At the ML-r2SCAN meta-GGA level, amorphous Si<sub>0.7</sub>Sc<sub>0.3</sub>O<sub>1.85</sub> (remark: a learned potential made the glass) shows a predicted bandgap with tail states of 4.33 eV.